Surrogate-model predictions

* Fd-3m LaRu2(100) covered by Pm-3m NbIr3(100): surrogate r2SCAN+rVV10 W_sep 4.65 J/m²